# Machine-learning estimates for materials that may not exist (not calculations)

When P-6m2 GaSe(0001) on Pm-3m SrSnO3(100) is calculated with ML-r2SCAN+rVV10 (remark: this method failed a lab check), the interfacial work of separation is 0.42 J m-2. We ran ML-DD-RSH-CAM on a phosphorus-on-gallium antisite (P_Ga) in GaIn3P4 [Amm2, no. 38] (remark: further charges may be stable) and found that its transition level ε(0/+1) measured from the VBM is 1.05 eV. When O migration by the vacancy mechanism in CdGa2O4 [Fd-3m] (charge: -2, path: the easiest) is calculated with ML-r2SCAN on a learned potential's paths, the migration barrier is 0.85 eV. When LaRu2Sc2 [P-6m2, no. 187] is calculated with ML-DFT-PBEsol, the bulk modulus is 96 GPa. When interstitial Y in YAlB2O6 [C2/c] (in the growth that favours it most) is calculated with ML-r2SCAN with HSE06 band edges (remark: further charges may be stable), the defect formation energy E^f for a mid-gap Fermi level is 6.39 eV. When Cd0.1875Mg0.8125S/In0.375Al0.125Ga0.5As0.9375Sb0.0625 on GaAs0.625P0.375(001) is calculated with ML-HSE06 with spin–orbit coupling (remark: this method failed a lab check), the VBM of Cd0.1875Mg0.8125S relative to In0.375Al0.125Ga0.5As0.9375Sb0.0625 is -2.45 eV. When AlAs2Cu5KNi [R3m, no. 160] is calculated with ML-DFT-r2SCAN, the enthalpy of formation is -0.20 eV per atom. We ran ML-DFT-r2SCAN on a-SiO2/a-HfO2 (oxide layer: 50% In + 50% Th) (remark: a learned potential made the glass; this method failed a lab check; the HfO2 is largely crystalline) and found that its ΔVT is -0.214 V. When tetragonal Cu2HgSiTe4 (110) covered by rhombohedral SrCN2 (11-20) is calculated with ML-r2SCAN+rVV10 with HSE06 band edges, the VBM of SrCN2 relative to Cu2HgSiTe4 is -1.26 eV. When the cubic Rh (111)/tetragonal NbBO4 (100) contact is calculated with ML-r2SCAN+rVV10 with HSE06 band edges (remark: this method failed a lab check), the n-type Schottky barrier is 0.88 eV. When Lu2O4Zn [I4_1md, no. 109] is calculated with ML-DFT-r2SCAN, the predicted band gap is 2.33 eV. We ran ML-DFT-r2SCAN on Al3B11O33V8 [R32, no. 155] (remark: without LO-TO splitting) and found that its top zone-centre optical mode is 1352 cm⁻¹. When the (100) surface of TiMn8Pd5 [Cmmm] is calculated with ML-DFT-r2SCAN, the E_vac − EF is 4.23 eV. We ran ML-r2SCAN with HSE06 band edges on TiRu on a GaN (10-10) substrate (remark: this method failed a lab check) and found that its n-type Schottky barrier is 0.64 eV. When Mg on Li's site in RbLi2ScS4 [Ama2] (in the growth that favours it most) is calculated with ML-r2SCAN with HSE06 band edges (remark: further charges may be stable), the defect formation energy E^f for a mid-gap Fermi level is 0.46 eV. We ran ML-DFT-r2SCAN on a film of crystalline Pt3Au on a-HfSiO4 (remark: a learned potential made the glass) and found that its unrelaxed interfacial separation energy per unit area is 0.62 J m-2. When LiSr2GaO4 [P21/m] is calculated with ML-DFT-r2SCAN, the effective mass of electrons is 0.45 m_e. We ran ML-DFT-r2SCAN on As4FeMnPd5Sn5 [P3m1, no. 156] and found that its predicted band gap is 0.00 eV. When AgFe2Gd [Fm-3m, no. 225] is calculated with ML-DFT-r2SCAN, the bulk modulus is 88 GPa. We ran ML-DFT-r2SCAN on the (001) facet of Ba2Cs7Ge15Se15 [I4/mmm, no. 139] and found that its surface energy is 0.16 J m-2. We ran ML-DFT-r2SCAN on glassy Si0.52Ta0.25Sr0.23O1.895 (remark: a learned potential made the glass) and found that its predicted electronic gap counting tail states is 4.03 eV. When Ga3Rh2Y2Zn3 [Pm-3m, no. 221] is calculated with ML-DFT-r2SCAN, the electrical resistivity at 300 K is 33.3 μΩ cm. We ran ML-r2SCAN+rVV10 on tetragonal Pt2Si (101)/hexagonal MoSe2 (0001) (remark: this method failed a lab check) and found that its interfacial work of separation is 0.74 J m-2. When fluorine substituting for selenium (F_Se) in Se5Th2 [Pbcn, no. 60] (in the growth regime where the defect forms most readily) is calculated with ML-r2SCAN with HSE06 band edges (remark: further charges may be stable), the defect formation energy E^f for a mid-gap Fermi level is 1.40 eV.